Surrogate-model predictions

crystal	theory	remark	ideal work of separation [J m-2]
Cd (0001) deposited on scheelite-type HfGeO4 (001)	ML-estimated r2SCAN+rVV10	this method failed a lab check: a work of adhesion's change between two substrates	0.5
film of Ag (100) [Fm-3m] on Ru7B3 (10-10) [P6_3mc]	ML-estimated r2SCAN+rVV10	-	2.8
film of PdTe2 (0001) [P-3m1] on CuAl (001) [C2/m]	ML-estimated r2SCAN+rVV10	-	1.5
film of Mo2N (101) [I4_1/amd] on Fe (110) [Im-3m]	ML-estimated r2SCAN+rVV10	-	4.7
film of CaAg (001) [Cmcm] on WN (10-10) [P-6m2]	ML-estimated r2SCAN+rVV10	-	1.8
film of Ru (0001) [P6_3/mmc] on Zn (0001) [P6_3/mmc]	ML-estimated r2SCAN+rVV10	-	3.7
film of MoO2 (10-1) [P2_1/c] on SrPd5 (0001) [P6/mmm]	ML-estimated r2SCAN+rVV10	-	1.7
film of LaPb3 (111) [Pm-3m] on Ba2PbO4 (112) [I4/mmm]	ML-estimated r2SCAN+rVV10	this method failed a lab check: work of separation	1.9
Pm-3m NiAl(110) on Fm-3m Yb(111)	ML-estimated r2SCAN+rVV10	-	2.4
film of KLaTe2 (0001) [R-3m] on In4Sn3O12 (001) [P-1]	ML-estimated r2SCAN+rVV10	-	0.7
film of TiAl3 (101) [I4/mmm] on MgCl2 (0001) [P-3m1]	ML-estimated r2SCAN+rVV10	this method failed a lab check: work of separation	0.3
I-42d CuInS2(101) on R-3m RbDyO2(10-14)	ML-estimated r2SCAN+rVV10	-	0.7
Ir (001) deposited on tungsten carbide-type MoC (10−11)	ML-estimated r2SCAN+rVV10	this method has passed no lab check, and failed one on pairs that react	5.5
film of Pd2Si (11-21) [P-62m] on CrB4 (001) [Pnnm]	ML-estimated r2SCAN+rVV10	-	3.2
film of BaNb7O9 (001) [P4/mmm] on AlAs (110) [F-43m]	ML-estimated r2SCAN+rVV10	this method failed a lab check: work of separation	0.8
film of CrB4 (100) [Pnnm] on PtGe (001) [Pnma]	ML-estimated r2SCAN+rVV10	-	3.5